Rough figures, taken from calculations and perturbed at random

Within approximate HSE06, boron in place of one carbon atom paired with a vacant carbon site in 4H-SiC is found to have a E_B (neutral) of 2.2 eV. Within approximate HSE06, a nearest-neighbor pair of a F_i interstitial and Mg on the Hf site in monoclinic HfO2 (space group P21/c) (remark: Mg_Hf–F_i(-1) can rearrange into a lower defect; Mg_Hf–F_i can rearrange into a lower defect; F_i can rearrange into a lower defect) is found to have an energy lowering upon pairing, Mg_Hf(0) + F_i(-1) → Mg_Hf–F_i(-1) of 1.63 eV. Mg at a site normally held by Al with an empty Al lattice site as its nearest neighbour in alpha-Al2O3 was studied in approximate HSE06 (remark: Mg_Al–v_Al(-4) may not be converged; Mg_Al–v_Al can rearrange into a lower defect; v_Al can rearrange into a lower defect), where its binding energy of the complex formed via Mg_Al(-1) + v_Al(-3) → Mg_Al–v_Al(-4) equals -0.96 eV. C on N's site next to Sc on Ga's site in wurtzite GaN was studied in approximate HSE06 (remark: the host may rearrange around C_N(+3)), where its binding energy (positive if they attract) (C_N(+3) + Sc_Ga(0) → C_N–Sc_Ga(+3)) equals 0.44 eV. Within approximate HSE06, Ti in place of one Hf atom next to Y on the Hf site in HfZrO4 (space group Pc) (an ordered alloy) is found to have a fixed-charge binding energy (q = 0) of 0.23 eV. Ga on Si's site next to Ga on Si's site in α-quartz SiO2 was studied in approximate HSE06, where its association energy for Ga_Si(-1) + Ga_Si(0) → Ga_Si–Ga_Si(-1) equals 0.4 eV.